These calculated values have been blurred a little, so none is exact

approximate HSE06 predicts that the nearest-neighbour pair of a single Zr vacancy and one H atom in an interstitial position in HfZrO4 in Pc (an ordered alloy) (remark: the host may rearrange around v_Zr–H_i(0); the host may rearrange around v_Zr(-1); v_Zr can rearrange into a lower defect) has a binding energy (positive if they attract) (v_Zr(-1) + H_i(+1) → v_Zr–H_i(0)) of 1.53 eV.

approximate HSE06 gives the first-neighbour pair formed by one Si atom in place of a host Ge atom and one N atom in place of a host O atom in rutile GeO2 a binding energy of the complex formed via N_O(-1) + Si_Ge(0) → N_O–Si_Ge(-1) of 0.07 eV.

approximate HSE06 predicts that the Cl_S-Se_S complex in bulk 2H-MoS2 has a binding energy of the complex formed via Cl_S(+1) + Se_S(0) → Cl_S–Se_S(+1) of -0.12 eV.

approximate HSE06 predicts that Li on Zn's site next to Li on Zn's site in wurtzite ZnO has a transition level above valence band (0/-1) of -0.19 eV.

approximate HSE06 predicts that a complex of Si occupying one Zr site and one Cl atom in place of a host O atom at nearest-neighbour separation in baddeleyite (ZrO2) (remark: Cl_O–Si_Zr(+5) can rearrange into a lower defect; Cl_O–Si_Zr(+5) may not be converged; the host may rearrange around Cl_O–Si_Zr(+5); the host may rearrange around Cl_O(+3)) has a complex binding energy, Cl_O(+3) + Si_Zr(+1) + h⁺ → Cl_O–Si_Zr(+5) of 0.63 eV.

approximate HSE06 gives a C_N substitution paired with carbon substituting for nitrogen in BN in F-43m a 0/-1 level, VBM-referenced of 1.68 eV.

approximate HSE06 predicts that the 1NN complex of the Zn_Al substitutional defect with Ge at a site normally held by Al in wurtzite AlN in P63mc has a E(+1/0) − E_VBM of 0.21 eV.

approximate HSE06 predicts that the 1NN complex of the Si-on-La substitution with N occupying one O site in hexagonal La2O3 in P-3m1 (remark: N_O–Si_La(+6) may not be converged; N_O–Si_La(+5) may not be converged) has a +6/+5 charge-state transition energy above the VBM of 1.38 eV.

approximate HSE06 predicts that Ge on C's site next to N on C's site in cubic diamond (C) has a fixed-charge binding energy for Ge_C(0) + N_C(0) → Ge_C–N_C(0) of 1.03 eV.

approximate HSE06 gives the interstitial In atom in the +1 charge state in zinc-blende ZnTe (remark: The lowest form's or the saddle's largest moves, in the smaller cell and then in HSE06, add up to over 0.8 Å, so HSE06's value is less sure) an activation energy for migration (in all three dimensions) of 0.66 eV.

approximate HSE06 predicts that Sn on the Ga site paired with a V_Zn vacancy in crystalline InGaZnO4, with Ga and Zn ordered in rows has a Fermi-level-dependent binding energy at mid-gap of 0.9 eV.

approximate r2SCAN predicts that Ti(Cu) diffusing via V(Cu) in Cu in Fm-3m (fcc) has a migration enthalpy (in all three dimensions) of 0.84 eV.